Al₆Ba₇Ca₂O₁₈ [P1̄, no. 2], Mg interstitial (Mgᵢ); an ML model of the study of a defect (r2SCAN, against HSE06's band edges) (remark: further charges may be stable); defect formation energy E_f (EF at midgap, most favorable chemical potentials) 0.04 eV
Al₂O₅Ti [Cc, no. 9], H interstitial (Hᵢ); an ML model of the study of a defect (r2SCAN, against HSE06's band edges) (remark: further charges may be stable); defect formation energy E_f (EF at midgap, most favorable chemical potentials) 0.25 eV
K4MgP14 [C2/c], P vacancy, in the growth that favours it most; ML-r2SCAN+rVV10 with HSE06 band edges (remark: further charges may be stable); E_form (EF at midgap) 1.63 eV
Hf2WO6F2 [Cmm2], interstitial Au; an ML model of the study of a defect (r2SCAN, against HSE06's band edges, with one trapped carrier's self-interaction removed) (remark: further charges may be stable); defect formation energy E_f (EF at midgap, most favorable chemical potentials) 2.57 eV
O₄SiZn₂ [Pnma, no. 62], substitutional Pd on the Zn site (PdZn), in the growth that favours it most; ML-r2SCAN with HSE06 band edges (remark: further charges may be stable); E_form (EF at midgap) 1.76 eV
C₂O₆Zr [P1̄, no. 2], substitutional B on the C site (BC), in the growth that favours it most; ML-r2SCAN with HSE06 band edges (remark: further charges may be stable); E_form (EF at midgap) 0.89 eV
Al₂CaTe₄ [P4/nbm, no. 125], substitutional Ho on the Ca site (HoCa), in the growth that favours it most; ML-r2SCAN+rVV10 with HSE06 band edges (remark: further charges may be stable); E_form (EF at midgap) 0.37 eV
S₃Sr₂Zn [Pnma, no. 62], substitutional La on the Sr site (LaSr), in the growth that favours it most; ML-r2SCAN with HSE06 band edges (remark: further charges may be stable); E_form (EF at midgap) -0.41 eV
Cu3VS4 [P-43m], interstitial S, in the growth that favours it most; ML-r2SCAN with HSE06 band edges (remark: further charges may be stable); E_form (EF at midgap) 1.82 eV
Cd₅S₄Se [R3m, no. 160], substitutional In on the Cd site (InCd), in the growth that favours it most; ML-r2SCAN+rVV10 with HSE06 band edges (remark: further charges may be stable); E_form (EF at midgap) -0.50 eV
Cr₃CuGeSe₇ [P6₃, no. 173], Se monovacancy (VSe), in the growth that favours it most; ML-r2SCAN+rVV10 with HSE06 band edges (remark: further charges may be stable); E_form (EF at midgap) 1.61 eV
OSe₃Zr₂ [Pmn2₁, no. 31], O monovacancy (VO), in the growth that favours it most; ML-r2SCAN+rVV10 with HSE06 band edges (remark: further charges may be stable); E_form (EF at midgap) 0.64 eV
Au₂BaO₈Sr₄ [I4/mmm, no. 139], H interstitial (Hᵢ), in the growth that favours it most; ML-r2SCAN with HSE06 band edges (remark: further charges may be stable); E_form (EF at midgap) 1.05 eV
CdO₆Sb₂ [P4₂/mnm, no. 136], O monovacancy (VO), in the growth that favours it most; ML-r2SCAN with HSE06 band edges (remark: further charges may be stable); E_form (EF at midgap) -0.25 eV
sinoite (N₂OSi₂), Cu interstitial (Cuᵢ); an ML model of the study of a defect (r2SCAN, against HSE06's band edges) (remark: further charges may be stable); defect formation energy E_f (EF at midgap, most favorable chemical potentials) 2.65 eV
AgInMg₂Te₄ [I4̄2m, no. 121], In monovacancy (VIn), in the growth that favours it most; ML-r2SCAN+rVV10 with HSE06 band edges (remark: further charges may be stable); E_form (EF at midgap) 2.30 eV